# Machine-learning estimates for known or invented materials

Calculations on Na$_7$InW$_{10}$S$_{35}$O$_5$ (Ima2) with ML-r2SCAN meta-GGA yield a largest electromechanical coupling k_t² of 1.15 %.

Calculations on Pt (111) on a Ru$_4$Si$_3$ (001) substrate with ML-r2SCAN+rVV10 yield a d$_{min}$ (film–substrate) of 2.35 Å.

With ML-r2SCAN+rVV10, we obtain for ZrRuF$_8$ (C2/m) a band-gap shift per unit pressure of -7 meV/GPa.

Calculations on CrMg$_3$ (P4/mmm) with ML-r2SCAN meta-GGA yield a DOS spin polarization at E$_F$ of -4 %.